# Machine-learning estimates for materials that may not exist (not simulated directly)

Calculations on the (010) surface of TlBeCrS3 (space group P-1) with an ML model of the study of adsorption in HSE06 (starting from r²SCAN+rVV10's structures) yield an adsorption energy of O by HSE06 of 1.54 eV. With ML-r²SCAN+rVV10, we obtain for BiInLa4N (space group Cmcm, #63) a plasma frequency of 2.05 eV. Calculations on In0.5625Al0.4375As0.25P0.75/InxGa1−xAs (x = 0.1875), coherently strained to (001)-oriented GaAs0.75P0.25 with ML-HSE06 + spin-orbit coupling (remark: this method failed a lab check) yield an electron barrier from the first layer into the second of -0.33 eV. Calculations on amorphous indium tungsten tin oxide (In0.71W0.15Sn0.14O1.795) with ML-r²SCAN+rVV10 (remark: a learned potential made the glass) yield a formation energy of -1.87 eV/atom.